| Formula | Space group | Theory | Formation energy [eV/atom] |
|---|---|---|---|
| SrCu2InS4 | I-42m | ML-r2SCAN meta-GGA | -0.95 |